Estimates, from a fitted model

# ML-estimated electron affinity χ [electron-volts]; ML-estimated Young's modulus [GPa]; ML-estimated atomic volume [Å³]; ML-estimated highest Γ-point phonon frequency [cm^-1]
Cu2AsC4H12Br5, 3.2 13.6 14.67 2854
Dy4Te3S3.6O0.4 (#12), 3.8 67 26.0 370
C6 Cd1 Cl2 Hg3 P6 S6, 3.5 24.5 21.7 1348
potassium rubidium oxide (K1.8Rb0.2O2), -0.03 34.0 19.46 765
cesium rubidium tungsten bromide (CsRb6W3Br19), 4.1 15.7 33.5 237
WSe1.8S0.2, 4.0 92 20.0 375
CsK2Sb0.75As0.25, 0.9 18.7 39.4 130
Li4Ca2MgC2N6, 0.38 72 12.33 1926